Surrogate-model predictions

rhombohedral LaAlO3, Ga_i diffusion, charge state +1; ML-r2SCAN; migration barrier: 1.26 eV
SiC in F-43m, H migration by the vacancy mechanism, 3C, on Si's site, paired with a vacancy of Si, charge +1; surrogate HSE06; migration barrier: 4.62 eV
GaSb-I, interstitial Be atom paired with an interstitial O atom (Be_i–O_i); surrogate HSE06; binding energy Eb for Fermi energy at the conduction band edge (energy released on pairing): 0.43 eV
orthorhombic Si2N2O in Cmc21, #36, Ag dopant on a Si site paired with an interstitial Li atom (Ag_Si–Li_i); ML-estimated HSE06; binding energy Eb for Ag_Si^{×} + Li_i^{•} -> (Ag_Si–Li_i)^{•} (energy released on pairing): 0.78 eV
h-BN in P63/mmc, #194, P dopant on a B site paired with a S dopant on a N site (PB–SN); surrogate HSE06 (remark: shallow levels aren't counted); E_CBM - E(0/-1): 1.76 eV
monoclinic HfO2, Ca dopant on a Hf site paired with an interstitial C atom (Ca_Hf–C_i); estimated HSE06 (remark: shallow levels aren't counted); E(-3/-4) - E_VBM: 4.26 eV
zinc-blende GaP, interstitial vanadium diffusion, charge state +2; ML-predicted HSE06; migration barrier: 1.49 eV
wurtzite GaN in P63mc, #186, Hf dopant on a Ga site paired with interstitial N (Hf_Ga–N_i); ML-predicted HSE06; binding energy Eb for Fermi energy at mid-gap (energy released on pairing): 0.18 eV
ceria (CeO2), interstitial Na atom paired with an interstitial Ni atom (Na_i–Ni_i); ML-HSE06; binding energy Eb for neutral pair from neutral constituents (energy released on pairing): 0.28 eV
α-quartz SiO2, interstitial Cu atom paired with an interstitial Cu atom (Cu_i–Cu_i); surrogate HSE06; binding energy Eb for Fermi energy at the valence band edge (energy released on pairing): -2.76 eV
anatase TiO2 in I41/amd, Cl on O's site next to a vacancy of Ti; ML-estimated HSE06; binding energy Eb for neutral pair from neutral constituents (energy released on pairing): 3.26 eV
c-In2O3, Sc dopant on an In site paired with an interstitial Li atom (Sc_In–Li_i); surrogate HSE06; binding energy Eb for Fermi energy at mid-gap (energy released on pairing): 0.1 eV
β-Ga2O3 in C2/m, Ta on Ga's site next to Ti on Ga's site; ML-HSE06; binding energy Eb for Ta_Ga^{••} + Ti_Ga^{•} -> (Ta_Ga–Ti_Ga)^{•••} (energy released on pairing): -0.61 eV
2H-WSe2, Ba dopant on a W site paired with a Ti dopant on a W site (BaW–TiW); surrogate HSE06 (remark: shallow levels aren't counted); E_CBM - E(-2/-3): 0.07 eV
cubic Cu2O in Pn-3m, #224, Cl dopant on an O site paired with a N dopant on an O site (ClO–NO); ML-HSE06; binding energy Eb for Fermi energy at mid-gap (energy released on pairing): 0.49 eV
CaF2 in Fm-3m, Ge on Ca's site next to La on Ca's site; surrogate HSE06 (remark: shallow levels aren't counted); E(-2/-3) - E_VBM: 9.22 eV
rutile GeO2 in P42/mnm, Mg on Ge's site next to Y on Ge's site; ML-predicted HSE06 (remark: shallow levels aren't counted); E(-2/-3) - E_VBM: 2.03 eV
2H-AlN, As dopant on an Al site paired with a Zr dopant on an Al site (AsAl–ZrAl); ML-predicted HSE06; binding energy Eb for As_Al′′ + Zr_Al^{×} -> (As_Al–Zr_Al)′′ (energy released on pairing): 1.47 eV
diamond-cubic Ge in Fd-3m, interstitial F next to interstitial Li; estimated HSE06; binding energy Eb for F_i′ + Li_i^{•} -> (F_i–Li_i)^{×} (energy released on pairing): 0.55 eV
alpha-SnO, As dopant on an O site paired with a Na dopant on a Sn site (AsO–NaSn); estimated HSE06; binding energy Eb for As_O′ + Na_Sn′ + 2 h⁺ -> (As_O–Na_Sn)^{×} (energy released on pairing): 0.64 eV
zinc-blende GaAs in F-43m, #216, F dopant on an As site paired with an Y dopant on a Ga site (FAs–YGa); ML-HSE06; binding energy Eb for neutral pair from neutral constituents (energy released on pairing): 1.17 eV
InGaZnO4 in P2/m, Fe on In's site next to a vacancy of Ga, an ordered alloy; estimated HSE06; binding energy Eb for Fe_In^{×} + V_Ga′′′ -> (Fe_In–V_Ga)′′′ (energy released on pairing): -0.02 eV
diamond cubic Si in Fd-3m, S on Si's site next to interstitial K; ML-HSE06; binding energy Eb for S_Si^{×} + K_i^{•} + e⁻ -> (S_Si–K_i)^{×} (energy released on pairing): 0.8 eV
wurtzite ZnO in P63mc, In on Zn's site next to interstitial Cl; ML-HSE06; binding energy Eb for Fermi energy at the conduction band edge (energy released on pairing): -0.57 eV
corundum Al2O3, W_i diffusion, charge state 0; surrogate r2SCAN; migration barrier: 2.6 eV
A-type La2O3, C dopant on an O site paired with an O vacancy (CO–VO); ML-predicted HSE06; binding energy Eb for C_O^{••} + V_O^{••} -> (C_O–V_O)^{••••} (energy released on pairing): 0 eV
cassiterite (SnO2), Mn dopant on a Sn site paired with a S dopant on an O site (MnSn–SO); estimated HSE06; binding energy Eb for neutral pair from neutral constituents (energy released on pairing): 0.37 eV
C54 TiSi2, Si-vacancy-assisted migration of Si-site Ag; ML-estimated r2SCAN; migration barrier: 1.38 eV
zinc-blende ZnSe, Hf dopant on a Zn site paired with a Se vacancy (HfZn–VSe); ML-predicted HSE06; binding energy Eb for Hf_Zn^{×} + V_Se^{×} -> (Hf_Zn–V_Se)^{×} (energy released on pairing): 1.66 eV
monoclinic ZrO2 in P21/c, #14, Ta dopant on a Zr site paired with an interstitial N atom (Ta_Zr–N_i); ML-predicted HSE06 (remark: shallow levels aren't counted); E_CBM - E(+3/+2): 3.41 eV
cubic Y2O3 in Ia-3, #206, Mg dopant on an Y site paired with an interstitial N atom (Mg_Y–N_i); ML-HSE06 (remark: shallow levels aren't counted); E_CBM - E(-2/-3): 1.2 eV
zircon-type ZrSiO4, As_i diffusion, charge state 0; ML-predicted r2SCAN; migration barrier: 0.52 eV